formula & space group & system & functional & remark & result \\
\hline
Pnnm PtGe2(010) on R-3m RbLaO2(10-14) & - & - & ML-r²SCAN+rVV10 & this method failed a lab check & work of separation per unit area 1.02 J m⁻² \\
trigonal NiTe$_{2}$(0001)/hexagonal Hf(0001) interface & - & - & ML-r²SCAN+rVV10 & this method failed a lab check & work of separation per unit area 2.44 J m⁻² \\
Am$_{3}$CeHBr$_{3}$Cl$_{8}$ & P$\bar{1}$, no. 2 & calculated at 300 K & ML-r²SCAN+rVV10 & - & monoisotopic lattice thermal conductivity 0.65 W m⁻¹ K⁻¹ \\
(01$\bar{1}$1) PtHf$_{2}$ surface & P$\bar{3}$m1, no. 164 & - & ML-r2SCAN & - & electron work function 4.05 eV \\